Estimated by a model fitted to DFT

- SiGe, ordered as zinc blende (the real alloy is random), complex of Sb replacing a Si atom and a F_i interstitial: ML-HSE06 binding energy of the pair in charge state 0 0.41 eV